Surrogate-model predictions

ML-predicted r2SCAN+rVV10 predicts that Pd$_{2}$B(010) (Pnnm) on top of YCu$_{5}$(10-10) (P6/mmm) has a work of separation (WoS) of 3.05 J/m2. ML-predicted r2SCAN+rVV10 predicts that Pnnm CrB4(100) on Pnma PrScO3(001) (remark: this method failed a lab check: work of separation) has a work of separation (WoS) of 2.31 J/m2. ML-predicted r2SCAN+rVV10 predicts that Ge(111) (Fd-3m) on top of BaB$_{2}$O$_{4}$(11-20) (R3c) has a work of separation (WoS) of 0.91 J/m2. ML-predicted r2SCAN+rVV10 gives Ti$_{2}$N(110) (P4$_{2}$/mnm) on top of InBi(001) (P4/nmm) a work of separation (WoS) of 2.58 J/m2.